Estimated by a model fitted to DFT

* rutile GeO2, substitutional N on the O site as a nearest neighbour of Cl on the O sublattice: surrogate HSE06 binding energy for Cl_O(+1) + N_O(0) → Cl_O–N_O(+1) 0.13 eV
* cubic diamond (C), extra, interstitial C atom beside an O atom occupying a C site: estimated HSE06 binding energy (attraction positive) for O_C(+1) + C_i(+1) → O_C–C_i(+2) 3.81 eV
* bulk 2H-MoS2, Si occupying one S site directly beside C occupying one S site: ML-predicted HSE06 binding energy (positive if they attract) (between neutral defects) 1.4 eV
* BeO in P63mc, interstitial Nb atom in charge state +5, wurtzite: surrogate HSE06 long-range migration barrier 2.76 eV
* m-HfO2, fluorine substituting for oxygen next to an extra, interstitial carbon atom: ML-predicted HSE06 reaction energy gain for F_O(+1) + C_i(+2) → F_O–C_i(+3) -0.25 eV
* orthorhombic Si2N2O, F_N-Y_Si complex: surrogate HSE06 binding energy (positive if they attract) (F_N(-2) + Y_Si(-1) → F_N–Y_Si(-3)) 0.02 eV
* β-Si3N4, nearest-neighbor pair of a manganese interstitial and oxygen substituting for nitrogen: surrogate HSE06 binding energy of the complex formed via O_N(-3) + Mn_i(0) → O_N–Mn_i(-3) 1.55 eV
* 4H-SiC, Ge-on-Si substitution and I substituting for Si on neighbouring sites: ML-predicted HSE06 fixed-charge binding energy for Ge_Si(0) + I_Si(+3) → Ge_Si–I_Si(+3) -0.13 eV
* alpha-quartz SiO2 in P3221, nearest-neighbour configuration of Fe substituting for Si and the As-on-Si substitution: ML-HSE06 binding energy (Fermi level at the valence band's top) -0.69 eV
* fluorite CaF2, Bi interstitial with charge +1: ML-HSE06 diffusion barrier 1.21 eV
* β-Ga2O3, complex of a C_O substitution and a Mo_Ga substitution: ML-predicted HSE06 (remark: shallow levels aren't counted) (+4/+3) level measured from the valence band maximum 1.63 eV
* bixbyite In2O3, first-neighbour pair formed by substitutional Ti on the In site and Li at a site normally held by In: ML-estimated HSE06 binding energy (Fermi level at the conduction band's bottom) 1.02 eV
* zinc-blende GaAs in F-43m, Cu_Ga substitution beside barium in place of one gallium atom: ML-predicted HSE06 binding energy (positive if they attract) (Ba_Ga(0) + Cu_Ga(-1) → Ba_Ga–Cu_Ga(-1)) 0.61 eV
* zinc-blende InP in F-43m, C on the In sublattice next to one Be atom in place of a host In atom: surrogate HSE06 complex binding energy for total charge 0 0.27 eV
* SiGe, ordered as zinc blende (the real alloy is random), Ge vacancy and H on the Si sublattice side by side: estimated HSE06 energy gain upon H_Si(-2) + v_Ge(0) → H_Si–v_Ge(-2) 1.05 eV
* hafnon, HfSiO4, Ga on Hf's site next to interstitial Ni: ML-predicted HSE06 (remark: shallow levels aren't counted) distance of the 0/-1 level below the conduction band 3.24 eV
* ZnTe in F-43m, migration of interstitial S, zinc-blende, charge +2: ML-predicted HSE06 kinetic barrier to long-range diffusion 0.78 eV
* wurtzite GaN, F_N-Na_i complex: ML-predicted HSE06 (remark: shallow levels aren't counted) depth of the +3/+1 level below the CBM 1.24 eV
* alpha-Al2O3 in R-3c, C occupying one O site adjacent to one Fe atom in place of a host Al atom: ML-predicted HSE06 fixed-charge binding energy (q = 0) 1.19 eV
* bixbyite Y2O3, Ba_Y-Si_Y pair: ML-predicted HSE06 (remark: shallow levels aren't counted) ε(0/-2) above the valence band maximum 4.97 eV
* 2H-WSe2, Ag in place of one W atom next to Re replacing a W atom: estimated HSE06 (remark: shallow levels aren't counted) position of the +1/0 level above the VBM 0.12 eV
* anatase (TiO2), complex of an extra, interstitial Cl atom and a H interstitial: estimated HSE06 binding energy with the Fermi level at mid-gap 0.11 eV
* GaP in F-43m, P-site As with an adjacent P vacancy with charge +3, zinc-blende: surrogate r2SCAN migration energy 2.31 eV
* monoclinic ZrO2, B on Zr's site next to Cl on O's site: surrogate HSE06 (remark: shallow levels aren't counted) +2/0 level, VBM-referenced 0.89 eV